K4Tl2V2HgI18 (space group C2/m) by ML-r²SCAN+U+rVV10 → average electron effective mass 4.2 m_e
MnTi(AsO4)2 (space group Ccc2) by ML-r²SCAN+U → average electron effective mass 1.87 m_e
Rb2BaZn2O4 (space group C2/m) by ML-r²SCAN → average electron effective mass 0.41 m_e
ScSnF7 (space group Imma) by ML-r²SCAN → average electron effective mass 1.00 m_e
KAg2GaI4 (space group P2/m) by ML-r²SCAN+rVV10 → average electron effective mass 0.39 m_e
BaCuUS3 (space group Cmcm) by ML-r²SCAN → average electron effective mass 0.75 m_e
GdCu2AlCr8S16 (space group P-4m2) by ML-r²SCAN → average electron effective mass 1.07 m_e
Be2Zn2Sn3GeN8 (space group P-4) by ML-r²SCAN, without spin-orbit coupling, over all directions → average electron effective mass 0.193 m_e
CaGd2O4 (space group Fd-3m) by ML-r²SCAN+U → average electron effective mass 0.62 m_e
K2LiVSe4 (space group Fddd) by ML-r²SCAN+rVV10 → average electron effective mass 2.11 m_e
MgAl2GeN4 (space group Cmc21) by ML-r²SCAN → average electron effective mass 0.29 m_e
CoSbO4 (space group P-421m) by ML-r²SCAN → average electron effective mass 6.8 m_e
K2CaP2O6 (space group C2/m) by ML-r²SCAN → average electron effective mass 0.72 m_e
TlCuUS3 (space group Pccm) by ML-r²SCAN+rVV10 → average electron effective mass 3.8 m_e
MgTiMoO6 (space group P42nm) by ML-r²SCAN, without spin-orbit coupling, over all directions → average electron effective mass 2.02 m_e
Ce3O4Cl (space group Cmcm) by ML-r²SCAN+U → average electron effective mass 0.93 m_e
BaSrNBr (space group R3m) by ML-r²SCAN → average electron effective mass 0.59 m_e
LuVSb2O8 (space group I-4) by ML-r²SCAN+U → average electron effective mass 0.64 m_e
C12H16N6Mg (space group Fddd) by ML-r²SCAN+rVV10 → average electron effective mass 4.2 m_e
K5H3Cl2 (space group C2/m) by ML-r²SCAN+rVV10 → average electron effective mass 0.83 m_e
CaAl2C2 (space group Pnma) by ML-r²SCAN → average electron effective mass 0.48 m_e
RbAgNa2S2 (space group P4mm) by ML-r²SCAN+rVV10 → average electron effective mass 0.37 m_e
K2PrCl5 (space group Pnma) by ML-r²SCAN+rVV10 → average electron effective mass 3.2 m_e
CuBaBeAsS4 (space group P21) by ML-r²SCAN, without spin-orbit coupling, over all directions → average electron effective mass 0.96 m_e
BaLi2GeAs4 (space group C2221) by ML-r²SCAN → average electron effective mass 0.37 m_e
Na7Mg10Be7Cu7H48 (space group P3m1) by ML-r²SCAN → average electron effective mass 0.75 m_e
Li2NaInF6 (space group Fm-3m) by ML-r²SCAN → average electron effective mass 0.68 m_e
Rb4Hf11Te24 (space group P-31m) by ML-r²SCAN+rVV10 → average electron effective mass 0.66 m_e
Sr12Bi4Br9Cl3O12 (space group C2) by ML-r²SCAN → average electron effective mass 1.84 m_e
Mg3ZrHf2N6 (space group C2/m) by ML-r²SCAN → average electron effective mass 0.39 m_e
NaRaIrH6 (space group P-4) by ML-r²SCAN → average electron effective mass 0.70 m_e
BaCu3(BO3)2F2 (space group P-3) by ML-r²SCAN → average electron effective mass 9.1 m_e